Within ML-r²SCAN, non-crystalline Fe₇₂Zr₁₅P₉Si₄ (remark: a learned potential made the glass; the modulus is about 15% above a fully relaxed glass's) is found to have an elastic modulus of 132 GPa. Within ML-r2SCAN+rVV10 with HSE06 band edges, a film of B1 LiF(100) on rhombohedral AgInO₂(01-12) is found to have a VBO (LiF relative to AgInO₂) of -4.00 eV. the (113) Y₃Mn₆Nb₃Pd₂Pt₂₆ surface in P-4m2, #115 was studied in ML-r²SCAN, where its work function φ equals 4.71 eV. the (100) marcasite-type nickel diantimonide surface was studied in ML-RPBE, where its adsorption energy of atomic carbon at the GGA-RPBE level equals 4.14 eV. Within ML-r2SCAN with HSE06 band edges, β-Ga₂O₃(100) covered by TaB (remark: this method failed a lab check) is found to have a barrier height ΦBn of 0.26 eV. Within ML-r2SCAN+U, SrYFe4O7 in P21 is found to have a shear modulus of 37.4 GPa. Hg2SnSiAs4 in I-4 was studied in ML-HSE06, where its estimated energy gap equals 0.00 eV. Within ML-PBEsol, BaGaO₃ in P-1, #2 is found to have a shear modulus of 21.1 GPa.